Surrogate-model predictions

wurtzite AlN (space group P63mc), P_Al-V_Al complex by ML-estimated HSE06 (remark: shallow levels aren't counted) => +1/0 level relative to the VBM 1.68 eV
4H-SiC, single N interstitial immediately neighbouring Bi on the Si sublattice by ML-estimated HSE06 (remark: shallow levels aren't counted) => thermodynamic charge transition level (+2/+1) from the valence band 0.47 eV
C-type Sc2O3, Cu on the Sc sublattice next to one Be atom in place of a host Sc atom by ML-predicted HSE06 (remark: shallow levels aren't counted) => position of the -2/-3 level above the VBM 3.3 eV
θ-Al2O3 (space group C2/m), nearest-neighbor pair of Sr substituting for Al and substitutional Sc on the Al sublattice by ML-predicted HSE06 (remark: shallow levels aren't counted) => thermodynamic charge transition level (+1/0) from the valence band 0.74 eV
hexagonal GeO2, In on Ge's site next to Mg on Ge's site by ML-predicted HSE06 (remark: shallow levels aren't counted) => thermodynamic -1/-2 level above the valence band 3.55 eV
bulk hexagonal BN, nearest-neighbour pair of substitutional Al on the B site and substitutional In on the B site by estimated HSE06 (remark: shallow levels aren't counted) => transition level above valence band (-1/-2) 4.91 eV
m-ZrO2, La on Zr's site next to interstitial Zr by ML-HSE06 (remark: shallow levels aren't counted) => +1/0 level, VBM-referenced 4.4 eV
diamond cubic Si (space group Fd-3m), extra Mn atom between lattice sites and a single Se atom replacing Si on neighbouring sites by ML-HSE06 (remark: shallow levels aren't counted) => energy of the +2/+1 transition above the valence band top 0.18 eV
HfO2 (space group Pca21), Y substituting for Hf next to a V_Hf vacancy by ML-estimated HSE06 (remark: shallow levels aren't counted) => ε(0/-1) above the valence band maximum 1.1 eV
β-Si3N4, complex of Te at a site normally held by N and one P atom in place of a host Si atom at nearest-neighbour separation by ML-estimated HSE06 (remark: shallow levels aren't counted) => position of the 0/-1 level above the VBM 4.3 eV
zinc-blende GaAs (space group F-43m), Sn on Ga's site next to interstitial vanadium (V, which isn't a vacancy) by surrogate DFT-HSE06 (remark: shallow levels aren't counted) => E(+1/0) - E_VBM 1.2 eV
HfZrO4 (space group Pc), nearest-neighbour configuration of Al substituting for Hf and Cu occupying one Zr site, an ordered alloy by ML-HSE06 (remark: shallow levels aren't counted) => -2/-3 thermodynamic level (from VBM) 2.12 eV